Properties predicted by machine learning for possibly hypothetical materials

AuPuBr6 in C2/m / ML-HSE06 hybrid DFT / estimated band gap: 1.14 eV
NaSrNbO3 in P2_1/m / ML-HSE06 hybrid DFT / estimated band gap: 1.25 eV
Cd6Si2Sn3GeAs12 in I-4 / ML-evGW0 / estimated band gap: 0.71 eV
BaCaSn2As2 in P-3m1 / ML-HSE06 hybrid DFT / estimated band gap: 0.00 eV